Estimates, from a fitted model

For the model, Li₅MnSnCl₃O₅ gets an ML-estimated volume per atom of 11.91 Å³ per atom.

For the model, Sr2BaPd2(BiO4)2 gets an ML-estimated volume per atom of 15.60 Å³ per atom.

For the model, orthorhombic TlBCl₄ (Pnma, orthorhombic) gets an ML-estimated volume per atom of 27.4 Å³ per atom.

For the model, Mn₀.₇₅Al₀.₂₅Rh gets an ML-estimated volume per atom of 13.58 Å³ per atom.

For the model, Y0.7Ho0.3 gets an ML-estimated volume per atom of 32.3 Å³ per atom.

For the model, NbCu₂DyO₆ gets an ML-estimated volume per atom of 12.20 Å³ per atom.

For the model, ZrH₁₀C₄Se₂O₄ gets an ML-estimated volume per atom of 11.93 Å³ per atom.

For the model, YP2H2CO6 gets an ML-estimated volume per atom of 12.54 Å³ per atom.